amorphous As17Ge5Sb6Te72 by an ML model of a learned potential -> density 5.63 g/cm^3
TcMg2LiN4 in Pmn21 by ML-r²SCAN -> formation enthalpy -0.71 eV atom⁻¹